# Output of a DFT surrogate for possibly hypothetical materials (not first-principles results)

formula & space group & system & method & remark & result \\
\hline
amorphous (HfO$_{2}$)$_{0.56}$(SrO)$_{0.44}$ & - & - & ML-r²SCAN+rVV10 & a learned potential made the glass & ΔE$_{f}$ -3.6 eV/atom \\
orthorhombic YVO$_{4}$ & Cmcm & (111) surface plane, from the bulk band edges & ML-hybrid DFT (HSE06) & - & VBM depth below vacuum 8.5 eV \\